Crystal, Symmetry, Functional, Predicted bandgap energy [eV]
Pd2AuIn4, R-3m, ML-r2SCAN, 0.00
La2BeCr2O8, Cc, ML-r²SCAN+U, 0.96